Estimates from a network trained on simulations for possibly hypothetical materials (not simulated directly)

1. SrHfO3(010) covered by TaSi2(10-10): ML-r2SCAN+rVV10 (remark: this method failed a lab check) work of separation (WoS) 2.05 J/m^2
2. K2S(111) covered by CaHCl(001): ML-r2SCAN+rVV10 (remark: this method failed a lab check) work of separation (WoS) 0.14 J/m^2
3. Cu3Al(001) covered by Ag2SiS3(001): ML-r2SCAN+rVV10 (remark: this method failed a lab check) work of separation (WoS) 1.12 J/m^2
4. HfC(100) covered by KSnAs(10-10): ML-r2SCAN+rVV10 (remark: this method failed a lab check) work of separation (WoS) 0.79 J/m^2
5. CrB(010) covered by SrZn2P2(0001): ML-r2SCAN+rVV10 (remark: this method failed a lab check) work of separation (WoS) 2.90 J/m^2
6. P-62m TaN(10-10) on P21/c ZrO2(11-1): ML-r2SCAN+rVV10 (remark: this method failed a lab check) work of separation (WoS) 2.70 J/m^2
7. Im-3m Li(110) on Fm-3m SrS(100), fit 2: ML-r2SCAN+rVV10 (remark: this method failed a lab check) work of separation (WoS) 0.51 J/m^2
8. Rb2Te(110) covered by Nb21S8(110): ML-r2SCAN+rVV10 (remark: this method failed a lab check) work of separation (WoS) 1.00 J/m^2
9. Al(110) covered by TaNi2(110): ML-r2SCAN+rVV10 (remark: this method failed a lab check) work of separation (WoS) 3.68 J/m^2
10. GeS(100) covered by Y4C5(100): ML-r2SCAN+rVV10 (remark: this method failed a lab check) work of separation (WoS) 1.31 J/m^2
11. Pd5B2(11-1) covered by TiGa3(101): ML-r2SCAN+rVV10 (remark: this method failed a lab check) work of separation (WoS) 3.48 J/m^2
12. Cmcm TiSi2(021) on Pca21 ZrO2(100): ML-r2SCAN+rVV10 (remark: this method failed a lab check) work of separation (WoS) 1.34 J/m^2
13. P-3m1 Ho2O2Se(01-11) on P63mc MgTe(11-20): ML-r2SCAN+rVV10 (remark: this method failed a lab check) work of separation (WoS) 0.53 J/m^2
14. Fm-3m LiCl(100) on Fm-3m CaF2(111): ML-r2SCAN+rVV10 (remark: this method failed a lab check) work of separation (WoS) 0.38 J/m^2
15. Ag(110) covered by TbAs(100): ML-r2SCAN+rVV10 (remark: this method failed a lab check) work of separation (WoS) 1.36 J/m^2
16. Fd-3m Ti2C(111) on Pmn21 Cu3PSe4(010): ML-r2SCAN+rVV10 (remark: this method failed a lab check) work of separation (WoS) 3.52 J/m^2
17. P213 ZrOS(110) on I-4 Cu2ZnGeTe4(001): ML-r2SCAN+rVV10 (remark: this method failed a lab check) work of separation (WoS) 0.69 J/m^2
18. Ba2OTe(001) covered by MgAu(110), lattice match 2: ML-r2SCAN+rVV10 (remark: this method failed a lab check) work of separation (WoS) 0.57 J/m^2
19. Sr3SnO(100) covered by AlB2-type YSi2(11-20): ML-r2SCAN+rVV10 (remark: this method failed a lab check) work of separation (WoS) 1.34 J/m^2
20. CdTe(100) covered by TaB2(0001): ML-r2SCAN+rVV10 (remark: this method failed a lab check) work of separation (WoS) 2.34 J/m^2
21. Fe3Si(110) covered by TiSe2(0001): ML-r2SCAN+rVV10 (remark: this method failed a lab check) work of separation (WoS) 1.32 J/m^2
22. P-4m2 CdZnTe2(112) [zincblende (110)] on P3121 Te(10-10): ML-r2SCAN+rVV10 (remark: this method failed a lab check) work of separation (WoS) 0.25 J/m^2
23. LaSeF(10-12) covered by NbSe2(0001): ML-r2SCAN+rVV10 (remark: this method failed a lab check) work of separation (WoS) 0.53 J/m^2
24. AlInN2(010) [wurtzite (10-10)] covered by SrTl(110): ML-r2SCAN+rVV10 (remark: this method failed a lab check) work of separation (WoS) 1.85 J/m^2
25. AlSb(110) covered by ZrB12(111): ML-r2SCAN+rVV10 (remark: this method failed a lab check) work of separation (WoS) 2.07 J/m^2
26. cubic ZnS(100) covered by AlB2-type YSi2(10-10): ML-r2SCAN+rVV10 (remark: this method failed a lab check) work of separation (WoS) 1.08 J/m^2
27. BaF2(111) covered by Na(111): ML-r2SCAN+rVV10 (remark: this method failed a lab check) work of separation (WoS) 0.30 J/m^2
28. P4/mbm YB4(100) on Fm-3m Cu(111), fit 3: ML-r2SCAN+rVV10 (remark: this method failed a lab check) work of separation (WoS) 2.57 J/m^2
29. Re(0001) covered by TiGa3(001), lattice match 3: ML-r2SCAN+rVV10 (remark: this method failed a lab check) work of separation (WoS) 4.51 J/m^2
30. InS(100) covered by Fe3Al2Si4(010): ML-r2SCAN+rVV10 (remark: this method failed a lab check) work of separation (WoS) 1.66 J/m^2
31. Li3As(0001) covered by Hf(0001): ML-r2SCAN+rVV10 (remark: this method failed a lab check) work of separation (WoS) 1.20 J/m^2
32. P4/nmm BiOI(001) on Pnma LaInO3(001): ML-r2SCAN+rVV10 (remark: this method failed a lab check) work of separation (WoS) 0.33 J/m^2